Learned estimates of DFT results for possibly hypothetical materials:

With ML-r2SCAN+U, we obtain for orthorhombic Mn2Al4Si5O18 (space group Cccm) an electron effective mass of 0.5 m_e.